compound; symmetry; functional; predicted energy band gap [eV]
ZnFeTe₄; P2₁/c; ML-HSE06; 0.92
SrHf(BO3)2; R-3c; ML-DD-r²SCANH with spin-orbit coupling; 8.83
CsRbCu2Sn2Sb4Se4; I-4; an ML model of an optimally tuned hybrid with spin-orbit coupling; 1.24
BaZn₃S₄; Pmmn; ML-HSE06; 3.07